Compound	Symmetry	Case	Functional	Specific surface energy [J/m^2]
TmWSi	Pnma	(001) surface	ML-DFT-r2SCAN	2.1